These calculated values have been blurred a little, so none is exact.

For Te substituting for Ge or Si at the Si0.75Ge0.25/Si(110) heterointerface (sheet concentration of 1.19×10¹⁴ atoms/cm²) (remark: the alloy is an ordered stand-in), the interfacial segregation energy relative to bulk Si0.75Ge0.25 expected from approximate HSE is -0.02 eV.
Entry for the heterojunction formed by GaP on (001)-oriented Si: approximate HSE conduction-band offset (GaP minus Si) = 0.30 eV.
For AuCu on SiGe(001) (remark: this method failed its lab check), we find the approximate r²SCAN with HSE06 band edges barrier height Φ_Bn to be about 0.43 eV.
For SnS on MoTe2 (remark: this method failed a lab check: barrier for holes), the approximate r²SCAN+rVV10 with HSE06 band edges valence-band offset (MoTe2 minus SnS) is about 0.1 eV.
The change in electron Schottky barrier height obtained with approximate HSE06 + spin-orbit coupling for Ga for Si in plane 3 (site 4, with 4 Si as neighbours) at a contact of amorphous Co0.50Si0.50 on Si, sample 3 is about 0.69 eV.
Checked the approximate HSE donor level (0/+) above E_v for Cl on O's site next to Cu on Zn's site in wurtzite ZnO (P63mc) and got 2.07 eV.
The entry for a complex of fluorine on the carbon site and vanadium on the silicon site in 4H-carborundum records the approximate HSE complex binding energy (isolated defects minus complex) for neutral defects as 2.3 eV.
With the approximate r²SCAN functional, the ΔE_m for 3D migration for B_i migration in cubic gallium monoarsenide (GaAs) (F-43m, No. 216, zinc-blende, +1 charge state) works out to about 0.91 eV.
We report the approximate r²SCAN rigid work of separation for the crystalline Ti3ZrC4–a-ZrO2 interface, interfacial oxygen 4.5 nm⁻² (remark: a learned potential made the glass) as about 4.62 J/m^2.
The interfacial work of separation obtained with approximate r²SCAN+rVV10 for TiN(001) with a Rh(111) overlayer is 2.77 J/m^2.
The approximate r²SCAN+rVV10 result for the interfacial work of separation of a Cr2AlC(0001) [P63/mmc]/Bi2Al4O9(010) [Pbam] junction (remark: this method failed a lab check: work of separation) is 2.46 J/m^2.
Next is diffusion of calcium-site cadmium via calcium vacancies in cubic calcium difluoride (CaF2) (Fm-3m, No. 225, fluorite-type, -2 charge state), where approximate r²SCAN puts the energy of the highest saddle point for an impurity jump at 2.45 eV.
The approximate r²SCAN data give the ΔE relative to the closest pair (lowest found, q = +1, d = 4.36 Å) for the N_C–V_C complex in 3C-carborundum as about -0.06 eV.
Density functional theory with approximate r²SCAN+rVV10 puts the unrelaxed W_sep for monolayer TiS3 on 1T-TaS2 at 0.34 J/m^2.
